crystal; space group; method; best-axis ρλ [×10⁻¹⁶ Ω m²]
Ca2Zn2Ga4CuAg; Pmma; ML-DFT (r2SCAN); 11.5
TiMnSi4; P2; ML-DFT (r2SCAN); 29.0
Ca4Zn3GaNi5B2Rh; P4/mbm, No. 127; ML-DFT (r2SCAN); 16.2
Y5PdRh2; Pbam, No. 55; ML-DFT (r2SCAN); 22.5
Er3Fe11C4; P6/mmm, No. 191; ML-DFT (r2SCAN); 27.2
LaRuNiHf2; I4mm, No. 107; ML-DFT (r2SCAN); 13.1
Sc2PtSe6; C2/m; ML-r2SCAN+rVV10; 34.9
Zr12Cu8IrRu3; Amm2; ML-DFT (r2SCAN); 17.0
Y2Mg5Sn3; Ibam, No. 72; ML-DFT (r2SCAN); 25.2
CaN2; I41/amd, No. 141; ML-DFT (r2SCAN); 33.8
InGeMoPt4Au; R-3m; ML-DFT (r2SCAN); 11.6
Pt5Ru19P12; P-62m, No. 189; ML-DFT (r2SCAN); 15.6
LaMg2In2; I4/mmm; ML-DFT (r2SCAN); 22.8
ordered Ga0.5Al0.5; P4/nmm, No. 129; ML-DFT (r2SCAN); 6.31
Zr4Mg3Al; R-3m; ML-DFT (r2SCAN); 19.3
Sr4Ca4Cu2Ag; Immm, No. 71; ML-DFT (r2SCAN); 22.7